Within ML-HSE06 with spin-orbit coupling, Cd₂Se₅Sn₃ (Pc, monoclinic) is found to have a predicted band gap of 1.22 eV.
The point defect Er_Y in AlMgSe₄Y (Imma, orthorhombic) (at the defect's most favorable μ limit) was studied in ML-r²SCAN+rVV10 with HSE06 band edges (remark: further charges may be stable), where its E_form (EF at midgap) equals -0.04 eV.
Cu₃Hf₄Pt₆Sc₂ (P4/mbm, tetragonal) was studied in ML-DFT-r2SCAN, where its plasma energy ħω_p equals 3.37 eV.
Within ML-r²SCAN+U, Mg₂Nb₂Ni₂O₉ (P-3c1, trigonal) is found to have a hole effective mass of 5.5 m0.
FeIr₈Ru₃V₄ (C2/m, monoclinic) was studied in ML-DFT-r2SCAN, where its G equals 170 GPa.
The (013) surface of Ti6MoNi5 (Immm) was studied in ML-DFT-r2SCAN, where its E_surf equals 2.18 J/m².
Within ML-DFT-HSE06, a-La₀.₅₇Si₀.₂₂Al₀.₂₁O₁.₆₁ (remark: a learned potential made the glass) is found to have a predicted energy gap including band tails of 5.39 eV.
Within ML-DFT-r2SCAN, Fr2HfSi6O15 (Cc) is found to have a hole effective mass of 11.6 m0.
Within ML-r²SCAN+rVV10, F₈RbSn₆(4-2-21) (P-3, trigonal) is found to have an E_surf of 0.22 J/m².
Within ML-r²SCAN with HSE06 band edges, the point defect Hᵢ in Al₂GeN₄Zn (I-42m, tetragonal) (at the defect's most favorable μ limit) (remark: further charges may be stable) is found to have an E_form (EF at midgap) of 1.68 eV.
Within an ML model of the study of adsorption in HSE06 (starting from r²SCAN's structures), Cr₂IO₄P(0 0 1) (P2₁/c, monoclinic) is found to have an OH adsorption energy (HSE06) of 0.59 eV.
Within ML-DFT-r2SCAN, La5Th3Ge6 (P1) is found to have a B0 of 66 GPa.
The point defect Te_Sb in RuSbTa (F-43m, cubic) was studied in ML-DFT-HSE06 (remark: further charges may be stable), where its (0/−) charge transition level above the VBM equals 1.50 eV.
The point defect Co_V in copper(II) pyrovanadate (Cu₂V₂O₇) (C2/m, monoclinic) was studied in ML-DFT-HSE06 (remark: further charges may be stable), where its (0/−) charge transition level above the VBM equals 1.24 eV.
Br₃Cl₂IK₆ (C2/m, monoclinic) was studied in ML-DFT-HSE06, where its predicted band gap equals 5.22 eV.
a-S₂₁Se₇₉ was studied in an ML model of a learned potential, where its specific mass equals 3.65 g/cm3.